Output of a DFT surrogate (not first-principles results):

Within ML-r²SCAN, Hf4B2Bi in I-4 is found to have a wavelength (dip in reflectance) of 471 nm.
ErMoGe in Pnma was studied in ML-r²SCAN, where its wavelength (dip in reflectance) equals 513 nm.
In9Ge3Ir12C8 in P4/mmm was studied in ML-r²SCAN, where its wavelength (dip in reflectance) equals 499 nm.
Within ML-r²SCAN, Sc2Rh4InSn in P4/mmm is found to have a wavelength (dip in reflectance) of 455 nm.
La4Pd12As in Im-3m was studied in ML-r²SCAN, where its wavelength (dip in reflectance) equals 649 nm.
LaY2Cu3 in P4/mmm was studied in ML-r²SCAN, where its wavelength (dip in reflectance) equals 475 nm.
La2Ir4AgSb3 in P-4m2 was studied in ML-r²SCAN, where its wavelength (dip in reflectance) equals 579 nm.
Within ML-r²SCAN, La3Ni2 in R-3 is found to have a wavelength (dip in reflectance) of 478 nm.
Hf12Zn9Si2Mo2Pd5 in R3m was studied in ML-r²SCAN, where its wavelength (dip in reflectance) equals 532 nm.
Within ML-r²SCAN, ZrVZnIn in F-43m is found to have a wavelength (dip in reflectance) of 552 nm.
Y2MnGe in P-3 was studied in ML-r²SCAN, where its wavelength (dip in reflectance) equals 451 nm.
RhAgSiAl in F-43m was studied in ML-r²SCAN, where its wavelength (dip in reflectance) equals 524 nm.
Y3Zn4Pd2 in C2/m was studied in ML-r²SCAN, where its wavelength (dip in reflectance) equals 412 nm.
CaMg3Ni2As2N2 in Cm was studied in ML-r²SCAN, where its wavelength (dip in reflectance) equals 506 nm.
Within ML-r²SCAN, V2GaO in R3m is found to have a wavelength (dip in reflectance) of 543 nm.
Within ML-r²SCAN, Ca5Sc5Ge2C3F5 in Amm2 is found to have a wavelength (dip in reflectance) of 519 nm.